Surrogate-model predictions for known or invented materials

Within ML-r2SCAN, Li18AuTa17O36 (P3m1) is found to have a compression modulus of 166 GPa.